{"formula": "Sr3LaZn2O8", "sg": "P21/m, no. 11", "xc": "ML-r2SCAN", "bulk modulus [GPa]": 97}
{"formula": "Co2AuGe4", "sg": "R-3m, no. 166", "xc": "ML-r2SCAN", "predicted band gap [eV]": 0.0}
{"formula": "ScGaAl2O6", "sg": "P21/m, no. 11", "case": "temperature: 300", "xc": "ML-r2SCAN", "mean lattice thermal conductivity with one isotope of each element at 300 K by the Boltzmann equation in r2SCAN [W/(m K)]": 16}
{"formula": "H-terminated diamond(111) with a ScRu overlayer", "xc": "ML-r²SCAN with HSE06 band edges", "remark": "this method failed a lab check", "electron barrier [eV]": 4.2}
{"formula": "Al22As43S35 glass", "xc": "ML-r²SCAN+D3", "remark": "a learned potential made the glass", "formation energy [eV/atom]": -0.6}
{"formula": "I4/mmm Mn2Au(001) on P-3m1 BaMg2Bi2(0001)", "xc": "ML-r²SCAN+rVV10", "remark": "this method failed a lab check", "work of separation [J/m²]": 1.6}
{"formula": "Mn2FeH3C6O9", "sg": "P4/mnc, no. 128", "xc": "ML-r2SCAN", "electronic permittivity": 3.2}
{"formula": "InSn2S3", "sg": "Immm, no. 71", "xc": "ML-LDA", "bulk modulus [GPa]": 67}
{"formula": "Y5AuZn2", "sg": "I4/mcm, no. 140", "xc": "ML-r2SCAN", "energy of formation [eV per atom]": -0.4}
{"formula": "film of MoSi2(101) (I4/mmm) on BaZnOS(110) (Cmcm)", "xc": "ML-r²SCAN+rVV10", "remark": "this method failed a lab check", "work of separation [J/m²]": 1.7}
{"formula": "Al0.6875Ga0.3125P0.875Sb0.125/GaP heterojunction grown on GaAs(001)", "xc": "ML-HSE06+SOC", "remark": "this method failed a lab check", "hole barrier from the first layer into the second [eV]": -0.1}
{"formula": "ZnSi(BO3)2", "sg": "R-3, no. 148", "xc": "ML-r2SCAN", "shear modulus [GPa]": 108}
{"formula": "Mg3ZrO5", "sg": "Pc, no. 7", "xc": "ML-HSE06", "electronic permittivity": 3.4}
{"formula": "zinc silicate", "sg": "Pbca, no. 61", "case": "Al_Si", "xc": "an ML model of the study of a defect (r²SCAN, against HSE06's band edges)", "remark": "further charges may be stable", "defect's formation energy in mid-gap, under the growth that favours it [eV]": 1.5}
{"formula": "AlAs1−xSbx (x = 0.4375)/MgS0.5625Se0.125Te0.3125 heterojunction grown on InP(110)", "xc": "ML-HSE06+SOC", "remark": "this method failed a lab check", "electron barrier from the first layer into the second [eV]": 0.0}
{"formula": "Zr2VAl3", "sg": "Cmcm", "xc": "ML-r2SCAN", "energy of formation [eV per atom]": -0.5}
{"formula": "monolayer PdS2 on TiS2", "xc": "ML-r²SCAN+rVV10", "unrelaxed work of separation [J/m²]": 0.3}
{"formula": "P3H9C6S3N", "sg": "R3m", "xc": "ML-HSE06", "predicted band gap [eV]": 4.2}
{"formula": "GaN(10-10) with a CuSe2 overlayer", "xc": "ML-r2SCAN", "interface energy [J/m²]": 1.3}
{"formula": "ordered MgTe0.5Se0.5(001) surface", "sg": "P-4m2, no. 115", "xc": "ML-r²SCAN+rVV10", "ionization potential [eV]": 6.2}
{"formula": "β-Ga2O3(001) with a SrSi overlayer", "xc": "ML-r²SCAN with HSE06 band edges", "remark": "this method failed a lab check", "electron barrier [eV]": -0.2}
{"formula": "Sr4GaTaO8", "sg": "Cmmm, no. 65", "case": "V_Ga^×, Ga-rich conditions", "xc": "ML-r2SCAN", "defect formation energy [eV]": 8.8}
{"formula": "Mg3CoRhO6(10-10) surface", "sg": "R-3c, no. 167", "xc": "ML-r2SCAN", "surface energy [J/m²]": 1.7}
{"formula": "Si(111) with an YIn3 overlayer", "xc": "ML-r2SCAN", "interface energy [J/m²]": 0.6}
{"formula": "In0.625Al0.25Ga0.125As/Al0.125Ga0.875As0.5625Sb0.4375 heterojunction grown on Ge(110)", "xc": "ML-HSE06+SOC", "remark": "this method failed a lab check", "electron barrier from the first layer into the second [eV]": 0.3}
{"formula": "YIr on Si(111)", "xc": "ML-r²SCAN with HSE06 band edges", "remark": "this method failed a lab check", "electron barrier [eV]": 0.3}
{"formula": "NaNb3N4", "sg": "P4/mmm, no. 123", "xc": "ML-r2SCAN", "shear modulus [GPa]": 143}
{"formula": "Y0.57Hf0.4Al0.03O1.7 glass", "xc": "ML-r2SCAN", "remark": "a learned potential made the glass", "static dielectric constant": 19}
{"formula": "AgBiGeO4", "sg": "Pnma, no. 62", "xc": "ML-r²SCAN+U and HSE06", "electronic permittivity": 4.3}
{"formula": "AgAlS2(101) (I-42d)/La3TaO7(110) (Cmcm) heterostructure", "xc": "ML-r²SCAN+rVV10 with HSE06 band edges", "valence offset (film less substrate) [eV]": 0.8}
{"formula": "Ga8Ge26Se66 glass", "xc": "ML-r²SCAN+rVV10", "remark": "a learned potential made the glass", "density [g/cm³]": 4.3}
{"formula": "Ag4CdFe2PdSe8", "sg": "P1, no. 1", "xc": "ML-r2SCAN", "shear modulus [GPa]": 10}